Approximate values from a learned model for possibly hypothetical materials (not first-principles results).

Q: What does ML-r²SCAN+rVV10 give for the lanthanum phosphide La₃P [Pnma]?
A: The plasma frequency is 1.50 eV.

Q: What does ML-r²SCAN+rVV10 give for the lanthanum scandium bismuth antimonide La₂Sc₃BiSb₄ [P4/mmm]?
A: The plasma frequency is 3.00 eV.

Task: estimate the ML-r²SCAN result for the hafnium magnesium aluminum antimonide Hf₂Mg₁₉Al₃Sb₁₅ [Cccm].
Answer: plasma frequency 1.12 eV

Task: estimate the ML-r²SCAN result for the aluminum vanadium silver germanide Al₃V₄AgGe₄ [C2/m].
Answer: plasma frequency 1.88 eV

Q: What does ML-r²SCAN give for intermetallic La₁₂Rh₆Ag [Im3̄]?
A: The plasma frequency is 1.98 eV.

Task: estimate the ML-r²SCAN result for intermetallic SrCaYRh₃ [C2].
Answer: plasma frequency 3.36 eV

Task: estimate the ML-r²SCAN result for the barium gadolinium zinc germanide BaGdZn₂Ge₂ [P6₃/mmc].
Answer: plasma frequency 2.66 eV

Task: estimate the ML-r²SCAN result for intermetallic Mg₅GaNi₂Au₁₆ [P4/mmm].
Answer: plasma frequency 5.66 eV